Surrogate-model predictions

Formula; Symmetry; Case; Theory; Remark; Result
alpha-quartz SiO2; P3221; Cd replacing a Si atom next to a P atom occupying a Si site; surrogate HSE06; shallow levels aren't counted; +1/0 level relative to the VBM 0.88 eV
monoclinic HfO2; -; interstitial H atom paired with Mn substituting for Hf at nearest-neighbour distance; surrogate HSE06; shallow levels aren't counted; thermodynamic charge transition level (+1/0) from the valence band 1.45 eV
β-Ga2O3; C2/m; Mo_Ga-N_i complex; ML-estimated HSE06; shallow levels aren't counted; ε(+1/0) above the valence band maximum 2.65 eV
alpha-Al2O3; R-3c; interstitial Cr beside Fe on the Al site; surrogate HSE06; shallow levels aren't counted; transition level above valence band (-1/-2) 7.41 eV